Approximate values: calculated results with some random noise added.

The approximate HSE06 + spin-orbit coupling result for the valence-band offset (first layer minus the second layer) of the InxGa1−xP (x = 0.3125)–Al0.3125Ga0.6875As0.625P0.375 heterointerface on GaAs(001) is -0.07 eV.
As for the NaTaO3–BaTiO3 heterointerface on SrTiO3(001), the valence-band offset (first layer minus the second layer) with approximate dielectric-dependent hybrid + spin-orbit coupling comes out at about -0.78 eV.
For GaSb/In0.9375Ga0.0625As0.8125Sb0.1875 on GaSb(001), the valence-band offset (first layer minus the second layer) expected from approximate HSE06 + spin-orbit coupling is about 0.5 eV.
Note on the Si–Ge heterointerface on Si0.75Ge0.25(001): valence-band offset (first layer minus the second layer) with approximate HSE06 + spin-orbit coupling is about -0.92 eV.
We report the approximate HSE06 + spin-orbit coupling valence-band offset (first layer minus the second layer) for the InAs1−xPx (x = 0.6875)–InxGa1−xAs (x = 0.375) heterointerface on InP(110) as about -0.39 eV.
The short answer is that the approximate HSE06 + spin-orbit coupling valence-band offset (first layer minus the second layer) for Al0.75Ga0.25Sb/Al0.375Ga0.625Sb on GaSb(001) is about -0.12 eV.
Approximate HSE06 + spin-orbit coupling predicts the valence-band offset (first layer minus the second layer) for the AlxGa1−xSb (x = 0.4375)–AlSb heterointerface on AlSb(001) to be 0.21 eV.
We consider the Al0.3125Ga0.6875As0.0625Sb0.9375–InxAl1−xSb (x = 0.0625) heterointerface on InP0.5625Sb0.4375(110), for which the approximate HSE06 + spin-orbit coupling valence-band offset (first layer minus the second layer) is about 0.3 eV.
